The (10-14) facet of Mg5Hf in R3c was studied in ML-RPBE, where its Cl adsorption energy (RPBE) equals -2.07 eV. La on Sr's site in Sr2GaTaO6 in I4/m was studied in an ML model of the study of a defect (r2SCAN, against HSE06's band edges, with one trapped carrier's self-interaction removed) (remark: further charges may be stable), where its mid-gap defect formation energy in the most favourable chemical-potential limit equals -0.66 eV.